A fitted model's guesses (not first-principles results):

When Al1 Co8 Nb1 Sr2 [#8] is calculated with ML-r2SCAN, the absorptive part of the interband relative permittivity at 0.75 eV is 47.5.

When Al6 Au1 Fe18 Pd8 [#139] is calculated with ML-r2SCAN, the absorptive part of the interband relative permittivity at 0.75 eV is 45.0.

We ran ML-r2SCAN on Sc4 Zr5 [#191] and found that its absorptive part of the interband relative permittivity at 0.75 eV is 47.6.

We ran ML-r2SCAN on C2 Ga1 Hf4 Sb1 [#187] and found that its absorptive part of the interband relative permittivity at 0.75 eV is 38.5.